Neural-network predictions

Q: What does ML-DFT (r2SCAN) give for Dy3BS6 (Cmc21) (at 300 K)?
A: The κ_L (isotopically pure) is 3.04 W/(m·K).

Q: What does ML-r²SCAN+rVV10 give for TaFeS4 (P21)?
A: The estimated VBM–CBM gap is 0.08 eV.

Q: What does ML-DD-r²SCANH with spin-orbit coupling give for Mg2YB2N4Cl (P212121)?
A: The estimated VBM–CBM gap is 5.57 eV.

Q: What does ML-r²SCAN with HSE06 band edges give for yttrium replacing gallium in AlGa2N3 (Imm2) (at the defect's most favorable μ limit) (remark: further charges may be stable)?
A: The defect formation energy at mid-gap is 1.95 eV.

Q: What does ML-DFT (r2SCAN) give for the neutral sulfur vacancy in BiRbS2 (R-3m) (μ_S at the S-rich limit)?
A: The energy of formation is 2.51 eV.

Task: estimate the ML model of a dielectric-dependent hybrid with spin–orbit coupling result for the junction between Ca0.5Sr0.5SnO3 and KNbO3 on LaScO3(001) (remark: this method failed a lab check).
Answer: CBM of KNbO3 relative to Sr0.5Ca0.5SnO3 -0.83 eV

Q: What does ML-r²SCAN+rVV10 give for amorphous Al69B20La11 oxide (remark: a learned potential made the glass)?
A: The modulus of elasticity is 115 GPa.

Task: estimate the ML-DFT (r2SCAN) result for Hf3B4O12 (I-43d).
Answer: r2SCAN electronic dielectric constant 2.81

Task: estimate the ML-DFT (r2SCAN) result for TaY3GeSi4 (I41md).
Answer: enthalpy of formation -0.69 eV atom⁻¹

Task: estimate the ML-r²SCAN+rVV10 result for GeO2-ZnO-Bi2O3-TiO2 glass (molar ratio 52.9:31.7:5.8:9.5) (remark: a learned potential made the glass).
Answer: density 5.13 g/cm³

Task: estimate the ML-r²SCAN+rVV10 with HSE06 band edges result for fcc Cu(110)/orthorhombic Al2TiO5(011) (remark: this method failed a lab check).
Answer: Schottky barrier height for electrons 0.71 eV

Q: What does ML-DFT (r2SCAN) give for Ga2Bi2BaO7(11-3) surface (C2)?
A: The surface energy γ is 0.71 J/m².

Q: What does ML-DFT (r2SCAN) give for ordered K0.5Li0.5O (P63/mmc)?
A: The average linear thermal expansion coefficient at 300 K is 28.7 10⁻⁶/K.

Task: estimate the ML-r²SCAN+rVV10 result for Nb0.55Pb0.45O1.01N0.54 glass (remark: a learned potential made the glass).
Answer: modulus of elasticity 63 GPa

Q: What does ML-r²SCAN with HSE06's shift give for Al2O3-HfO2-BaO glass (molar ratio 22:41.5:36.6) (remark: a learned potential made the glass; this method failed a lab check)?
A: The estimated optical gap E_opt from Tauc extrapolation is 5.51 eV.

Task: estimate the ML-DFT (r2SCAN) result for amorphous Si75Ti25 oxynitride with 11% N (remark: a learned potential made the glass).
Answer: estimated band gap including tail states 2.48 eV

Q: What does ML-r²SCAN+rVV10 give for amorphous Ge42Sb22Te29Se7 (remark: a learned potential made the glass)?
A: The density is 5.56 g/cm³.

Q: What does ML-DFT (r2SCAN) give for V3Bi7O18(100) surface (C2/m)?
A: The surface energy γ is 0.45 J/m².

Q: What does ML-r²SCAN+rVV10 give for Sn10Rb6K4Sb5P5(111) surface (P312)?
A: The VBM depth below vacuum is 3.38 eV.

Task: estimate the ML-DFT (r2SCAN) result for Nb4Ti12Zr3La (Pmc21).
Answer: free-carrier plasma frequency 2.13 eV

Task: estimate the ML-DFT (r2SCAN) result for La3Zr/a-Al2O3 (remark: a learned potential made the glass; this method failed a lab check).
Answer: gate electrode EWF 3.42 eV

Q: What does ML-r²SCAN with HSE06 band edges give for the GaSb(100)/Nb2AlC interface (remark: this method failed a lab check)?
A: The Schottky barrier height for electrons is 0.29 eV.

Q: What does ML-DFT (r2SCAN) give for Co2Tb2GeSiC (Cm)?
A: The free-carrier plasma frequency is 2.88 eV.

Q: What does ML-DFT (r2SCAN) give for Rb8Au2O3 (C2/m)?
A: The ε(0) is 9.4.

Q: What does ML-r²SCAN with hybrid band edges give for a-Al0.5Zr0.5O1.27N0.32 on 4H-SiC (remark: a learned potential made the glass; this method failed a lab check)?
A: The conduction band offset (barrier for electrons) is 0.30 eV.

Task: estimate the ML-DFT (r2SCAN) result for Ga4MnTi(001) surface (Pmma).
Answer: OOH adsorption energy (r2SCAN) 2.83 eV

Task: estimate the ML model of a dielectric-dependent hybrid with spin–orbit coupling result for the junction between LaSc0.5Al0.5O3 and KSb0.5Nb0.5O3 on KTaO3(001) (remark: this method failed a lab check).
Answer: CBM of KNb0.5Sb0.5O3 relative to LaAl0.5Sc0.5O3 -2.10 eV

Q: What does ML-r²SCAN+rVV10 with HSE06 band edges give for tin replacing bismuth in vacancy-ordered layered perovskite cesium bismuth bromide (remark: further charges may be stable)?
A: The acceptor ionization energy (0/1-) is 1.71 eV.

Task: estimate the ML-r²SCAN with hybrid band edges result for amorphous B1O1.29N0.14 on InP (remark: a learned potential made the glass; this method failed a lab check).
Answer: conduction band offset (barrier for electrons) 4.86 eV

Task: estimate the ML-DFT (r2SCAN) result for Pr2N3Si5 (Ibam).
Answer: electron-phonon resistivity at 300 K 41.9 μΩ-cm

Q: What does ML-r²SCAN with HSE06 band edges give for the Si(111)/Mg3La interface (remark: this method failed a lab check)?
A: The Schottky barrier height for electrons is 0.32 eV.

Q: What does ML-r²SCANh give for LaBaSbO5 (P-1) (remark: without LO-TO splitting)?
A: The highest phonon wavenumber at q = 0 (without LO–TO splitting) is 732 cm-1.